Surrogate-model predictions

## Mo(100)/In$_4$Sn$_3$O$_{12}$(01$\bar{1}$)
ML-estimated r2SCAN+rVV10 results
remark: this method failed a lab check: work of separation
work of separation (WoS): 3.16 J m⁻²

## TiAl$_3$(001)/Nb$_3$Au(110)
ML-estimated r2SCAN+rVV10 results
work of separation (WoS): 3.89 J m⁻²

## NdHg(100)/TiTc(111)
ML-estimated r2SCAN+rVV10 results
work of separation (WoS): 3.66 J m⁻²

## Pm-3m CuAu3(110) on F-43m CdS(100)
ML-estimated r2SCAN+rVV10 results
remark: this method failed a lab check: work of separation
work of separation (WoS): 1.36 J m⁻²